These notes report only estimates from a machine-learned model of what the named methods would give, not calculations or measurements. Some random noise has been added.

If you need the binding energy (positive if they attract) (between neutral defects) for a Cu interstitial defect next to a Cr atom occupying a W lattice site in 2H-tungsten diselenide, ML-hybrid DFT (HSE06) gives about 0.8 eV.
ML-hybrid DFT (HSE06) predicts the pair binding energy for neutral pair from neutral constituents (energy cost of separating the pair) for a H–Na defect pair (H_N–Na_Ga) in wurtzite GaN to be 2.7 eV.
What does ML-hybrid DFT (HSE06) give for the E$_b$ (energy released on pairing) for neutral pair from neutral constituents of the F$_{\mathrm{N}}$–N$_{\mathrm{i}}$ center in wurtzite GaN? 3.8 eV.
At the ML-hybrid DFT (HSE06) level, the binding energy (positive if they attract) (between neutral defects) for Be on Al's site next to In on Al's site in theta-Al2O3 (C2/m) is 0.9 eV.
Our ML-hybrid DFT (HSE06) estimate of the binding energy (positive if they attract) (between neutral defects) for a pair made of substitutional indium on the tin site and zirconium at an interstitial site in tetragonal stannous oxide is about 0.9 eV.
ML-hybrid DFT (HSE06) predicts the pair binding energy for neutral pair from neutral constituents (energy cost of separating the pair) for the C_{i}–As_{O} complex in alpha-Al2O3 to be 2.4 eV.
For a pair made of an interstitial manganese atom and an interstitial hydrogen atom in MgO (Fm-3m, no. 225), the E_b (neutral defects, isolated defects minus complex) expected from ML-hybrid DFT (HSE06) is 3.8 eV.
For Si on O's site next to interstitial Mo in cubic Sc2O3 (Ia-3), the complex binding energy for neutral pair from neutral constituents (positive means attraction) expected from ML-hybrid DFT (HSE06) is 4.0 eV.
The ML-hybrid DFT (HSE06) value of the pair binding energy for neutral defects (positive = bound) for the palladium–molybdenum complex (Pd_i–Mo_i) in monoclinic gallium oxide is 0.6 eV.
This section concerns a hydrogen interstitial defect neighboring a molybdenum interstitial defect in cubic diamond (C), whose association energy (neutral pair from neutral constituents, isolated defects minus complex) in ML-hybrid DFT (HSE06) is about 2.47 eV.
The ML-hybrid DFT (HSE06) data give the association energy (energy released on pairing) for neutral defects for a magnesium substitutional on zinc paired with a sulfur substitutional on tellurium in zinc blende ZnTe as 0.8 eV.
Within the ML-hybrid DFT (HSE06) approximation, the binding energy (positive if they attract) (between neutral defects) for molybdenum at the titanium position paired with a tantalum interstitial defect in rutile (titania) takes the value about 1.8 eV.
For a system consisting of the (F$_\text{As}$ + S$_\text{As}$) complex in GaAs, the ML-hybrid DFT (HSE06) binding energy of the complex (neutral defects, positive means attraction) is 0.7 eV.
We report the ML-hybrid DFT (HSE06) complex binding energy for neutral defects (positive means attraction) for the (Vac$_{\mathrm{O}}$–B$_{\mathrm{Y}}$) defect complex in cubic O$_{3}$Y$_{2}$ (Ia$\bar{3}$) as 2.03 eV.
The ML-hybrid DFT (HSE06) pair binding energy (energy cost of separating the pair) for neutral pair from neutral constituents for substitutional Sr on the Al site paired with interstitial B ($\mathrm{Sr_{Al}}$–$\mathrm{B_{i}}$) in θ-aluminum(III) oxide is 6.4 eV.
Using ML-hybrid DFT (HSE06), we find that the pairing energy (neutral pair from neutral constituents, isolated defects minus complex) for the complex formed by a Mg-on-Zn substitution and S in an interstitial position in B4 zinc oxide is 0.98 eV.
For Nb on Mg's site next to interstitial Pt in MgO (Fm-3m), the binding energy (positive if they attract) (between neutral defects) expected from ML-hybrid DFT (HSE06) is 2.68 eV.
The ML-hybrid DFT (HSE06) data give the Eb (neutral pair from neutral constituents, positive if bound) for a substitutional Au impurity at the Al site neighboring an interstitial Cl atom (Au_Al–Cl_i) in aluminium arsenide as about 0.7 eV.
